Estimates from a network trained on simulations for known or invented materials.

We ran ML-DFT-r2SCAN on Cs<sub>3</sub>AlTe<sub>3</sub> in P4<sub>2</sub>nm, #102 and found that its electronic part of the relative permittivity at the r²SCAN level is 4.01.
When Cs<sub>4</sub>CuGaTe<sub>4</sub> in I-4, #82 is calculated with ML-r²SCAN+rVV10, the effective mass of a hole (m*<sub>h</sub>) is 2.45 mₑ.
When the K(110)/TaN(001) (rock salt structure) interface is calculated with ML-r²SCAN+rVV10 (remark: this method failed a lab check), the work of separation is 0.60 J/m².
When La<sub>2</sub>NiAg in P312, #149 is calculated with ML-DFT-r2SCAN, the plasma energy ħω_p is 2.79 eV.
We ran ML-DFT-r2SCAN on ScW<sub>2</sub>N<sub>5</sub> in Cmm2, #35 and found that its estimated E<sub>g</sub> is 1.12 eV.
When ZnGa2GeAs4 in P21 is calculated with ML-GW (G₀W₀@r²SCAN), the estimated E<sub>g</sub> is 1.23 eV.
When Fe<sub>5</sub>W(CrO<sub>4</sub>)<sub>6</sub> in P1, #1 is calculated with ML-r²SCAN+U, the estimated E<sub>g</sub> is 0.49 eV.
When Al2InP3C6 in I4mm is calculated with ML-DFT-r2SCAN, the effective mass of a hole (m*<sub>h</sub>) is 0.75 mₑ.
When RbUTaO6 in Imma is calculated with ML-DFT-r2SCAN, the effective mass of a hole (m*<sub>h</sub>) is 2.44 mₑ.
When amorphous Si22Se50Te28 is calculated with an ML model of a learned potential, the density is 3.91 g/cm3.
When glassy Nb<sub>2</sub>O<sub>5</sub>-SiO<sub>2</sub>-Y<sub>2</sub>O<sub>3</sub> (molar ratio 28.1:51.9:20) is calculated with ML-r²SCAN+rVV10 (remark: a learned potential made the glass), the density is 4.05 g/cm3.
We ran ML-DFT-r2SCAN on a neutral calcium-site vacancy (V<sub>Ca</sub>) in BaCa<sub>2</sub>Pt<sub>9</sub> in R-3m, #166 (in the calcium-rich limit) and found that its energy of formation is 3.80 eV.
We ran ML-DFT-r2SCAN on Be<sub>8</sub>SnSi<sub>2</sub>As<sub>2</sub>Se<sub>7</sub> in P31m, #157 and found that its formation energy is -0.63 eV atom⁻¹.
We ran ML-DFT-r2SCAN on an amorphous SiO<sub>2</sub>–HfO<sub>2</sub> dielectric stack incorporating a layer of V–Ge–O with cation fractions of 75% V and 25% Ge (remark: a learned potential made the glass; this method failed a lab check; the HfO2 is largely crystalline) and found that its ΔV<sub>T</sub> is -0.189 V.
We ran ML-HSE06+D3 on PuRe<sub>7</sub>Te<sub>8</sub>Se<sub>8</sub>Cl<sub>32</sub> in P1, #1 and found that its estimated E<sub>g</sub> is 1.82 eV.
We ran ML-DFT-r2SCAN on Ca<sub>2</sub>LaZn<sub>9</sub> in R-3m, #166 and found that its electron-phonon resistivity at 300 K is 34.7 μΩ·cm.
We ran ML-r²SCAN+U on CaFeO<sub>2</sub>I in C2/m, #12 and found that its average linear thermal expansivity at T = 300 K is 14.7 ppm/°C.
When glassy Hf<sub>0.81</sub>Sc<sub>0.19</sub>O<sub>0.76</sub>N<sub>0.76</sub> is calculated with ML-r²SCAN+rVV10 (remark: a learned potential made the glass), the density is 9.04 g/cm3.
We ran ML-r²SCAN-L on TiTaN in Pnma, #62 and found that its estimated E<sub>g</sub> is 0.00 eV.
When Ca<sub>4</sub>LaO(BO<sub>3</sub>)<sub>3</sub> in Cm, #8 is calculated with ML-DFT-HSE06, the estimated E<sub>g</sub> is 6.12 eV.
When the (10-14) surface of K2RbS3N3O6 in R-3c is calculated with ML-r²SCAN+rVV10, the E<sub>vac</sub> − E<sub>VBM</sub> is 6.17 eV.
We ran ML-DFT-r2SCAN on a (310)-oriented Pt<sub>3</sub>Al surface in Imma, #74 and found that its surface energy per unit area is 1.81 J/m².
When a (103)-oriented Fe<sub>2</sub>NiRh<sub>9</sub> surface in P4/mmm, #123 is calculated with ML-DFT-r2SCAN, the workfunction is 4.77 eV.
We ran ML-r²SCAN+rVV10 on Ir(111) on TaC(110) (rock salt structure) (remark: this method failed a lab check) and found that its work of separation is 5.12 J/m².